At the ML-r2SCAN level, ScTaO4 (Pnc2) (remark: without LO-TO splitting) shows a highest optical phonon frequency at Γ of 838 cm^-1.

According to ML-r2SCAN, Ga3AlSr2O8 (Pc, monoclinic) (remark: without LO-TO splitting) has a highest optical phonon frequency at Γ of 847 cm^-1.